Estimates, from a fitted model

# ML-estimated bandgap [eV]; ML-estimated modulus of compression [GPa]; ML-estimated mean atomic volume [Å³]
Ca3WBr2O5, 4.15, 47.5, 18.15
Au2(SeO4)3, 2.66, 19.5, 15.22
Rb0.1Na1.9Mn3Cl8, 4.74, 23.7, 24.5
Ca3.4Ba0.6P2Te, 1.80, 42.5, 28.3
CsLaTe3O8, 3.52, 37.1, 18.30
TiH10Se4F6, 2.59, 14.4, 12.93
TlSiAg3Se5, 1.27, 37.6, 25.2
Zr1.86Cu0.8Na0.2S4, 1.22, 79, 20.5